# Machine-learning estimates for materials that may not exist

formula & symmetry & case & method & remark & result \\
\hline
ZnF2·4H2O & #29 & (1 0 0) slab & ML-r2SCAN+rVV10 & - & IP 7.27 eV \\
Ba6PoO8 & #225 & - & ML-r²SCAN & - & ΔEf -2.54 eV per atom \\
CrIr & #62 & - & ML-PBEsol + SOC & - & intrinsic resistivity at 300 K 53 μΩ cm \\
Ca6N3HF2 & #164 & - & ML-r²SCAN & - & effective mass of a hole (m*h) 8.9 m₀ \\
CoRuPtS2O2 & #20 & - & ML-r2SCAN+U & - & average linear thermal expansion coefficient at 300 K 5.4 ppm/°C \\
Ni(SCAs)2 & #12 & - & ML-r2SCAN+rVV10 & without LO-TO splitting & highest Γ-point phonon frequency 1652 cm⁻¹ \\
La5FeAl3 & P63/mcm & - & ML-r²SCAN & - & ΔEf -0.18 eV per atom \\
Sn8In6Al & R-3 & - & ML-r²SCAN & - & plasma energy ħω_p 4.74 eV \\
Re7AgPt21 & #166 & (21-31) slab & ML-r²SCAN & - & surface energy γ 2.02 J/m² \\
AgInGeS4 & #82 & - & ML-HSE06+D3 & - & predicted VBM–CBM gap 2.71 eV \\
Nb14MoIn & P4/mmm & - & ML-r²SCAN & - & predicted VBM–CBM gap 0.00 eV \\
Co(Sn) alloy at 800 K & - & - & ML-r²SCAN & - & grain-boundary segregation free energy ΔG_seg -0.64 eV \\
Pn-3m SiC2N4(110) on F-43m GaN(110) & - & - & ML-r2SCAN+rVV10 with HSE06 band edges & - & valence band offset ΔEv (positive if lower in GaN) -0.72 eV \\
Hf4PNSe2 & #10 & - & ML-r2SCAN+rVV10 & - & K0 152 GPa \\
Au(001)/cubic perovskite-type SrVO3(110) stack & - & - & ML-r2SCAN+rVV10 & this method failed a lab check & work of separation W_sep 0.83 J/m² \\
Li on 6H-SiC(0001) & - & - & ML-r²SCAN & - & interfacial energy per unit area (γ_int) 1.21 J/m² \\
ZrNi2Ga on BeTe(110) & - & - & ML-r2SCAN with HSE06 band edges & this method failed a lab check & Schottky barrier Φn 1.64 eV \\
CaMg2ZrCu10O10 & #1 & temperature: 300 K & ML-r2SCAN+U & - & monoisotopic lattice thermal conductivity 2.14 W m-1 K-1 \\
Cs2VO3 & Cmcm & - & an ML model of an optimally tuned hybrid with spin-orbit coupling & - & predicted VBM–CBM gap 3.91 eV \\
Ge22Se64S14 glass & - & - & ML-r2SCAN+D3 & a learned potential made the glass & formation energy per atom -0.11 eV per atom \\
Ni3C(11-23) (R-3c)/C(100) (Fd-3m) Schottky contact & - & - & ML-r2SCAN+rVV10 with HSE06 band edges & this method failed a lab check & Schottky barrier Φn 4.39 eV \\
Y4TlAu3 & #166 & - & ML-r²SCAN & - & plasma energy ħω_p 4.12 eV \\
NiZn2 & #147 & - & ML-r²SCAN & - & ΔEf -0.17 eV per atom \\
InP1−xSbx (x = 0.4375)/InxAl1−xSb (x = 0.4375) heterojunction, (001) orientation, at the in-plane lattice constant of InAs & - & - & ML-HSE06 + SOC & this method failed a lab check & conduction band offset ΔEc (positive if lower in InP0.5625Sb0.4375) 0.86 eV \\
K7AgNb8O16F16 & #1 & - & ML-r2SCANh & - & high-frequency relative permittivity 3.06 \\
Ti2FeO6 & #136 & - & ML-r2SCAN+U & - & me* 3.1 m₀ \\
Bi6TiV2O16 & #5 & - & ML-r²SCAN & - & modulus of rigidity 34.4 GPa \\
MgHgCd2Se4 & #121 & In at the Cd position & ML-r2SCAN+rVV10 with HSE06 band edges & further charges may be stable & (+/0) level relative to the valence band maximum 1.61 eV \\
ZnO/AlxGa1−xN (x = 0.375) heterojunction, (10−10) orientation, at the in-plane lattice constant of Al0.9375Ga0.0625N & - & - & ML-HSE06 + SOC & this method failed a lab check & valence band offset ΔEv (positive if lower in Al0.375Ga0.625N) 0.41 eV \\
In2SCl2O3 & P2/c & - & ML-HSE & - & predicted VBM–CBM gap 3.61 eV \\
NdSn23O47F & #38 & - & ML-r²SCAN & - & modulus of rigidity 94 GPa \\
RbSr4(GaO3)3 & #40 & - & ML-r²SCAN & - & effective mass of a hole (m*h) 9.1 m₀ \\